Estimates for ideal, clean interfaces

TmAu(110) on Ti₅Te₄(100) was studied in estimated r2SCAN+rVV10, where its work of interfacial separation equals 1.13 J m-2.
Within estimated r2SCAN+rVV10, tetragonal yttrium disilicide (101) on YAg(110) is found to have a work of interfacial separation of 2.34 J m-2.
iron(110)/Li-terminated γ-LiAlO2-type lithium aluminate (101) was studied in estimated r2SCAN+rVV10 (remark: this method failed a lab check: a work of adhesion's change between two substrates), where its work of separation (WoS) equals 1 J m-2.
Within estimated r2SCAN+rVV10, P4/mmm MnIr(110) on I4/m Ga2Te5(101) (remark: this method failed a lab check: work of separation) is found to have a work of interfacial separation of 2.25 J m-2.
Within estimated r2SCAN+rVV10, cubic cadmium sulfide (110) on lead chloride (100) is found to have a work of interfacial separation of 0.41 J m-2.
copper(100) on Ta₂Ni(110) was studied in estimated r2SCAN+rVV10, where its work of interfacial separation equals 4.28 J m-2.
tantalum diboride (101̄2) on InGaSb₂(001) [zincblende (100)] was studied in estimated r2SCAN+rVV10 (remark: this method failed a lab check: work of separation), where its work of interfacial separation equals 2.32 J m-2.
Within estimated r2SCAN+rVV10, V₈N(110) on titanium diboride (101̄2) is found to have a work of interfacial separation of 6.39 J m-2.
Within estimated r2SCAN+rVV10, NaTlO₂(101̄4) on ScAuSn(100) is found to have a work of interfacial separation of 1.48 J m-2.
tantalum disulfide (0001) on CuScS₂(112̄0) was studied in estimated r2SCAN+rVV10 (remark: this method failed a lab check: work of separation), where its work of interfacial separation equals 0.55 J m-2.
magnesium oxide (100) on nickel oxide (100) was studied in estimated r2SCAN+rVV10, where its work of interfacial separation equals 2.73 J m-2.
lithium hexafluorozirconate (101̄0) on Sr₂Sn(001) was studied in estimated r2SCAN+rVV10, where its work of interfacial separation equals 0.34 J m-2.